1. PtSiAs (P21/c): ML-r²SCAN + SOC electronic band gap at the r2SCAN+SOC level 0.27 eV
2. NaCd2GaS4 (I-42m), at 300 K: ML-r²SCAN four-phonon percentage of the total scattering rate of heat-carrying phonons 20.5